Machine-learning estimates, not calculations

With ML-predicted r2SCAN+rVV10, we obtain for P4/mmm CuAu(001) on P63/mmc BaAgSb(0001) (remark: this method failed a lab check: work of separation) a work of separation W_sep of 0.84 J/m^2.
Calculations on the Nb(110)–B-terminated AlB2(0001) interface with ML-predicted r2SCAN+rVV10 (remark: this method has passed no lab check, and failed one on pairs that react) yield a work of separation W_sep of 5.07 J/m^2.
With ML-predicted r2SCAN+rVV10, we obtain for a film of cubic TmAu(110) on cubic ScNiSb(110) (remark: this method failed a lab check: work of separation) a work of separation W_sep of 2.3 J/m^2.
With ML-predicted r2SCAN+rVV10, we obtain for a film of cubic NbRh3(100) on orthorhombic TaB(111) a work of separation W_sep of 5.39 J/m^2.
With ML-predicted r2SCAN+rVV10, we obtain for a film of cubic HfMo2(110) on cubic SrMg(111) a work of separation W_sep of 2.45 J/m^2.
With ML-predicted r2SCAN+rVV10, we obtain for a film of tetragonal MnO2(110) on cubic ScNiBi(110) a work of separation W_sep of 2.51 J/m^2.
Calculations on the Pt3Sn(111)–Ti-terminated Ti2AlC(0001) interface with ML-predicted r2SCAN+rVV10 (remark: this method has passed no lab check, and failed one on pairs that react) yield a work of separation W_sep of 5.03 J/m^2.
With ML-predicted r2SCAN+rVV10, we obtain for Pm-3m ThTe(110) on P42/mnm SnO2(100) (remark: this method failed a lab check: work of separation) a work of separation W_sep of 3.2 J/m^2.
With ML-predicted r2SCAN+rVV10, we obtain for a film of tetragonal Ir3Si(110) on cubic Ni(100) a work of separation W_sep of 5.17 J/m^2.
Calculations on a film of trigonal GeO2(01-11) on cubic KI(110) with ML-predicted r2SCAN+rVV10 yield a work of separation W_sep of 0.55 J/m^2.
With ML-predicted r2SCAN+rVV10, we obtain for P-3m1 SiTe2(0001) on Fm-3m HoS(100) a work of separation W_sep of 1.01 J/m^2.
Calculations on Zn(0001) on Sr-ended SrZrO3(010) (orthorhombic perovskite structure) with ML-predicted r2SCAN+rVV10 (remark: this method failed a lab check: a work of adhesion's change between two substrates) yield a work of separation W_sep of 0.92 J/m^2.
Calculations on C2/c LaNbO4(22-1) on I4/mmm Sr4As2O(110) with ML-predicted r2SCAN+rVV10 yield a work of separation W_sep of 0.75 J/m^2.
Calculations on a film of rhombohedral Bi3Se4(0001) on cubic Pd(110) with ML-predicted r2SCAN+rVV10 yield a work of separation W_sep of 2.25 J/m^2.
Calculations on the TiN(001)–WO3(−101) interface with ML-predicted r2SCAN+rVV10 (remark: this method failed a lab check: a work of adhesion's change between two substrates) yield a work of separation W_sep of 1.38 J/m^2.
Calculations on a film of tetragonal BiOI(001) on orthorhombic In4Se3(100) with ML-predicted r2SCAN+rVV10 yield a work of separation W_sep of 0.32 J/m^2.
Calculations on a film of orthorhombic LaRh(010) on hexagonal Os(0001) with ML-predicted r2SCAN+rVV10 yield a work of separation W_sep of 3.06 J/m^2.
Calculations on P42/mnm ZnSb2O6(100) on P4/nmm ThOTe(001) with ML-predicted r2SCAN+rVV10 yield a work of separation W_sep of 0.32 J/m^2.
Calculations on Pm-3m HfRu(100) on P3221 SiO2(01-11) with ML-predicted r2SCAN+rVV10 (remark: this method failed a lab check: work of separation) yield a work of separation W_sep of 2.9 J/m^2.
With ML-predicted r2SCAN+rVV10, we obtain for a film of orthorhombic AlGaN2(100) [wurtzite (11-20)] on cubic CeO2(110) a work of separation W_sep of 1.96 J/m^2.
Calculations on Pm-3m TiRe(111) on Fd-3m ZnAl2O4(111) with ML-predicted r2SCAN+rVV10 (remark: this method failed a lab check: work of separation) yield a work of separation W_sep of 3.52 J/m^2.
With ML-predicted r2SCAN+rVV10, we obtain for a film of cubic Rh(100) on cubic InTe(100) a work of separation W_sep of 2.71 J/m^2.
With ML-predicted r2SCAN+rVV10, we obtain for a film of orthorhombic ZnCl2(110) on orthorhombic Mg2SiO4(100) a work of separation W_sep of 0.82 J/m^2.
With ML-predicted r2SCAN+rVV10, we obtain for the TiAl(101)–LaScO3(100) interface (remark: this method failed a lab check: a work of adhesion's change between two substrates) a work of separation W_sep of 1.78 J/m^2.
With ML-predicted r2SCAN+rVV10, we obtain for a film of tetragonal AlGaAs2(100) [zincblende (110)] on orthorhombic Sr2SnS4(010) a work of separation W_sep of 0.93 J/m^2.
With ML-predicted r2SCAN+rVV10, we obtain for a film of orthorhombic Pd2B(010) on hexagonal Nd(0001) a work of separation W_sep of 3.14 J/m^2.
With ML-predicted r2SCAN+rVV10, we obtain for a film of cubic TiTc(110) on cubic ScB12(110) a work of separation W_sep of 5.53 J/m^2.
With ML-predicted r2SCAN+rVV10, we obtain for a film of cubic K2Se(111) on cubic KBr(100) a work of separation W_sep of 0.24 J/m^2.
Calculations on a film of cubic NdMg2(111) on monoclinic Ni3Sn4(100) with ML-predicted r2SCAN+rVV10 yield a work of separation W_sep of 2.87 J/m^2.
With ML-predicted r2SCAN+rVV10, we obtain for I-42d AgInTe2(001) on Fd-3m Ge(100) a work of separation W_sep of 1.14 J/m^2.
With ML-predicted r2SCAN+rVV10, we obtain for a film of monoclinic Bi2O3(10-1) on cubic NaCl(100) a work of separation W_sep of 0.27 J/m^2.
With ML-predicted r2SCAN+rVV10, we obtain for a film of cubic TbHg(111) on cubic Ar(111) (remark: this method failed a lab check: work of separation) a work of separation W_sep of 0.25 J/m^2.